# Values estimated by a neural network (not simulated directly)

Within ML-r²SCAN, orthorhombic Rb2LiVO4 (Cmc2_1) is found to have an elastic constant C66 of 10.4 GPa.